Rough figures, taken from calculations and perturbed at random

Task: estimate the approximate HSE06 result for a defect pair of hafnium-site silicon and oxygen-site nitrogen (Si$_{\mathrm{Hf}}$–N$_{\mathrm{O}}$) in o-hafnium oxide (Pca2$_1$) (remark: some electrons of N_O–Si_Hf(-2) may be the host's own).
Answer: E(-1/-2) - E$_{VBM}$ 5.45 eV

Q: What does approximate HSE06 give for a defect pair of carbon-site chlorine and carbon-site boron (Cl$_{\mathrm{C}}$–B$_{\mathrm{C}}$) in 4H-silicon carbide?
A: The pairing energy for (B$_{\mathrm{C}}$-Cl$_{\mathrm{C}}$)[-2] formed from B$_{\mathrm{C}}$[-1] + Cl$_{\mathrm{C}}$[-1] (positive if bound) is 0.26 eV.

Task: estimate the approximate HSE06 result for a defect pair of a missing oxygen atom and gallium-site lithium (v$_{\mathrm{O}}$–Li$_{\mathrm{Ga}}$) in monoclinic gallium oxide.
Answer: E(+2/+1) - E$_{VBM}$ 0.23 eV

Task: estimate the approximate HSE06 result for a defect pair of gallium-site magnesium and gallium-site carbon (Mg$_{\mathrm{Ga}}$–C$_{\mathrm{Ga}}$) in wurtzite gallium nitride (P6$_3$mc).
Answer: pairing energy for (C$_{\mathrm{Ga}}$-Mg$_{\mathrm{Ga}}$)[+1] formed from C$_{\mathrm{Ga}}$[+2] + Mg$_{\mathrm{Ga}}$[-1] (positive if bound) 2.05 eV

Q: What does approximate HSE06 give for a defect pair of hafnium-site strontium and oxygen-site nitrogen (Sr$_{\mathrm{Hf}}$–N$_{\mathrm{O}}$) in ordered Hf$_{0.5}$Zr$_{0.5}$O$_2$ (Pc) (chemically ordered alloy)?
A: The pairing energy for E$_F$ at the CBM (positive if bound) is -1.02 eV.

Q: What does approximate r2SCAN give for migration of the phosphorus interstitial in corundum alumina (R$\bar{3}$c) (q = +5) (remark: r2SCAN's barrier changed by +0.91 eV from the smaller supercell to the larger, so it may not be converged in the cell's size)?
A: The E$_{mig}$ for 3D diffusion is 4.09 eV.

Q: What does approximate HSE06 give for La on Zr's site next to interstitial H in monoclinic ZrO2 (P21/c) (remark: the host may rearrange around La_Zr–H_i(+2))?
A: The E(+2/+1) - E$_{VBM}$ is 0.55 eV.

Task: estimate the approximate HSE06 result for a defect pair of gallium-site magnesium and an arsenic-on-gallium antisite (Mg$_{\mathrm{Ga}}$–As$_{\mathrm{Ga}}$) in zinc-blende gallium arsenide.
Answer: pairing energy for neutral pair from neutral constituents (positive if bound) 0.94 eV

Task: estimate the approximate HSE06 result for a defect pair of oxygen-site nitrogen and silicon-site aluminum (N$_{\mathrm{O}}$–Al$_{\mathrm{Si}}$) in quartz (silica) (P3$_2$21).
Answer: pairing energy for (Al$_{\mathrm{Si}}$-N$_{\mathrm{O}}$)[0] formed from Al$_{\mathrm{Si}}$[0] + N$_{\mathrm{O}}$[0] (positive if bound) 1.63 eV